Estimated by a model fitted to DFT

| Formula | Functional | Remark | Ideal work of separation (W_sep) [J m-2] |
|---|---|---|---|
| tetragonal Pt₂Si(101) deposited on cubic V₃Sn(111) | surrogate r²SCAN+rVV10 | - | 4.13 |
| cubic LaRu₂(110) deposited on orthorhombic Na₂PtO₂(001) | surrogate r²SCAN+rVV10 | this method failed a lab check: work of separation | 1.45 |
| hexagonal Zn(0001) deposited on hexagonal AuSn(101̄1) | surrogate r²SCAN+rVV10 | - | 1.43 |
| zinc-blende AgI(110) deposited on chalcopyrite-type ZnSnSb₂(110) | surrogate r²SCAN+rVV10 | - | 0.69 |
| monoclinic Pt₃Si(111̄) deposited on orthorhombic SrZnO₂(100) | surrogate r²SCAN+rVV10 | this method failed a lab check: work of separation | 1.37 |
| P4/nmm CuMnAs(001) on C2/m Pt3Si(10-1) | surrogate r²SCAN+rVV10 | - | 3.25 |
| tetragonal CuAu(110) deposited on hexagonal Ru(101̄0) | surrogate r²SCAN+rVV10 | - | 3.85 |
| P6/mmm YSi2(11-20) on Fm-3m Al(110) | surrogate r²SCAN+rVV10 | - | 1.39 |